Compound, Method, Unrelaxed work of separation [J/m²]
monolayer BiOI on NbN(100), ML-r2SCAN+rVV10, 0.69
monolayer GaTe on AuIn2(111), ML-r2SCAN+rVV10, 0.33
Sn(100)–single-layer MoTe2 interface, ML-r2SCAN+rVV10, 0.42
Pb(111)–single-layer Bi2Se3 interface, ML-r2SCAN+rVV10, 0.45
monolayer MoTe2 on Rh(100), ML-r2SCAN+rVV10, 1.78
Co(10-10)–single-layer SnO interface, ML-r2SCAN+rVV10, 1.62
monolayer α-In2Se3 (octahedral In down) on Ti3C2Cl2, ML-r2SCAN+rVV10, 0.25
In(101)–single-layer h-BN interface, ML-r2SCAN+rVV10, 0.30
Mo(110)–single-layer SnO interface, ML-r2SCAN+rVV10, 1.73
MoSi2(110)–single-layer ZrNCl interface, ML-r2SCAN+rVV10, 0.40
Au(100)–single-layer WSSe (S side down) interface, ML-r2SCAN+rVV10, 0.69
NbN(100)–single-layer WSi2N4 interface, ML-r2SCAN+rVV10, 0.57